# Properties predicted by machine learning for possibly hypothetical materials (not calculations)

compound & symmetry & theory & remark & estimated energy band gap [eV] \\
\hline
SnGeS$_{2}$ & #7 & ML-HSE06 hybrid DFT & - & 1.39 \\
cesium gold iodide Cs$_{4}$AuI$_{3}$ & #229 & ML-HSE06 hybrid DFT & - & 3.82 \\
Cs$_{2}$ZrI$_{2}$F$_{4}$ & #139 & ML-HSE06 hybrid DFT & - & 4.53 \\
strontium copper cadmium oxide Sr$_{16}$CuCd$_{7}$O$_{32}$ & #10 & ML-PBE0 & - & 2.16 \\
Sn$_{4}$(CN$_{2}$)N$_{2}$ & #62 & ML-HSE06 hybrid DFT & - & 1.30 \\
OsMo7Se16 & R3m & ML-HSE06 hybrid DFT & - & 0.83 \\
barium niobium oxide Ba$_{2}$Nb$_{2}$O$_{7}$ & #74 & ML-HSE06 hybrid DFT & - & 3.75 \\
GaSiSe$_{3}$ & #12 & ML-HSE06 hybrid DFT & - & 1.94 \\
U2O(PO4)2 & P63/mmc & ML-HSE06 hybrid DFT & - & 3.51 \\
Li$_{5}$MnNiBi$_{2}$Au$_{5}$ & #162 & ML-HSE06 hybrid DFT & - & 0.00 \\
Sr$_{2}$B$_{5}$O$_{9}$Cl & #34 & ML-HSE06 hybrid DFT & - & 7.26 \\
barium calcium zinc selenide BaCa$_{2}$ZnSe$_{4}$ & #63 & ML-HSE06 hybrid DFT & - & 2.65 \\
uranium mercury lead sulfide U$_{2}$HgPb$_{2}$S$_{6}$ & #8 & ML-HSE06 hybrid DFT & - & 1.57 \\
C15H12ClNO2 & C2 & ML-HSE06 hybrid DFT & - & 3.92 \\
silver zinc iodide Ag$_{2}$ZnI$_{4}$ & #31 & ML-HSE06 hybrid DFT & - & 3.11 \\
intermetallic HfCr$_{6}$Bi$_{6}$ & #2 & ML-HSE06 hybrid DFT & - & 0.00 \\
uranium molybdenum phosphide UMo$_{6}$P$_{8}$ & #148 & ML-HSE06 hybrid DFT & - & 0.00 \\
Tl2MgU2S6 & C2/m & ML-HSE06 hybrid DFT & - & 1.75 \\
PdSi$_{3}$Se$_{4}$ & #84 & ML-DD-RSH-CAM & - & 2.18 \\
ZrHoS3 & Pnma & ML-HSE06 hybrid DFT & 4f levels left out & 0.00 \\
PH$_{4}$BF$_{4}$ & #135 & ML-HSE06 hybrid DFT & - & 8.77 \\
potassium vanadium sulfide K$_{3}$VS$_{4}$ & #215 & ML-G0W0 with spin-orbit coupling & - & 3.72 \\
Al$_{2}$GeO$_{5}$ & #36 & ML-HSE06 hybrid DFT & - & 5.67 \\
Si$_{2}$B$_{2}$O$_{7}$ & #92 & ML-HSE06 hybrid DFT & - & 8.08 \\